# Predictions of a model fitted to DFT for known or invented materials (not simulated directly)

Ag9InSe6 (P213) was studied in ML-DFT-r2SCAN, where its effective mass of electrons equals 0.118 m_0. LaGa2OCl7 (Imm2) was studied in ML-DFT-r2SCAN, where its effective mass of electrons equals 2.34 m_0. K3TlIn2I6 (C2/m) was studied in ML-r2SCAN+rVV10, where its effective mass of electrons equals 0.49 m_0. LiSbMoO6 (P-31c) was studied in ML-DFT-r2SCAN, where its effective mass of electrons equals 0.93 m_0. Within ML-DFT-r2SCAN, Cu6SbS5Br (R3c) is found to have an effective mass of electrons of 0.28 m_0. Within ML-DFT-r2SCAN, Rb8Ca4Zn3CdF24 (P4/nbm) is found to have an effective mass of electrons of 0.62 m_0. PdRe2O8 (P-3) was studied in ML-r2SCAN+rVV10, where its effective mass of electrons equals 8.1 m_0. Ag2In2SeTe3 (C2) was studied in ML-r2SCAN+rVV10, where its effective mass of electrons equals 0.072 m_0. Within ML-r2SCAN+rVV10, Ge14H18Cl2V2O2 (P-1) is found to have an effective mass of electrons of 1.07 m_0. Within ML-DFT-r2SCAN, AgNb(AsO4)2 (P-3m1) is found to have an effective mass of electrons of 0.88 m_0. Within ML-DFT-r2SCAN, K2GeTeO6 (R3) is found to have an effective mass of electrons of 0.52 m_0. Within ML-DFT-r2SCAN, KPrMo2O8 (I-4) is found to have an effective mass of electrons of 2.32 m_0. Within ML-r2SCAN+rVV10, CoAu2(CN)8·8H2O (P-1) is found to have an effective mass of electrons of 11.0 m_0. MgIn2Se4 (R-3m) was studied in ML-r2SCAN+rVV10, where its effective mass of electrons equals 0.141 m_0. HfZnSnPdF12 (P2) was studied in ML-r2SCAN+rVV10, where its effective mass of electrons equals 16.5 m_0. SrGa2Si2S8 (P21/c) was studied in ML-DFT-r2SCAN, where its effective mass of electrons equals 1.19 m_0. Within ML-r2SCAN+U, KVF4 (Pna21) is found to have an effective mass of electrons of 27.7 m_0. LiCuIn2Br4 (I-4) was studied in ML-r2SCAN+rVV10, where its effective mass of electrons equals 0.57 m_0. Ba3In3SbTe3P2 (C2/c) was studied in ML-r2SCAN+rVV10, where its effective mass of electrons equals 0.32 m_0. Within ML-DFT-r2SCAN, Sr2NbO3N (Cmcm) is found to have an effective mass of electrons of 0.34 m_0. Within ML-DFT-r2SCAN, Ca4TbO(PrO3)3 (Cm) is found to have an effective mass of electrons of 1.00 m_0. Within ML-r2SCAN+rVV10, C15H12BrNO2S (P-1) is found to have an effective mass of electrons of 7.3 m_0. Within ML-r2SCAN+rVV10, C12H10Cl2N2O4Pd (P-1) is found to have an effective mass of electrons of 6.0 m_0. SrAuScS2Se (Cmcm) was studied in ML-r2SCAN+rVV10, where its effective mass of electrons equals 1.05 m_0.